Estimates for ideal, clean interfaces

[ML-predicted r²SCAN+rVV10] Hf(0001) on WB(112) (α-MoB structure) (remark: this method has passed no lab check, and failed one on pairs that react): work of separation = 4.8 J/m²
[ML-predicted r²SCAN+rVV10] P4/mbm Nb3Si2(111) on Cmc21 Mg2PN3(100) (remark: this method failed a lab check: work of separation): work of separation = 1.8 J/m²
[ML-predicted r²SCAN+rVV10] cubic Ti₃AlN(110)/orthorhombic PtGe₂(110): work of separation = 4.3 J/m²
[ML-predicted r²SCAN+rVV10] tetragonal BaNb₇O₉(001)/tetragonal ZnIn₂Te₄(001) (remark: this method failed a lab check: work of separation): work of separation = 1.1 J/m²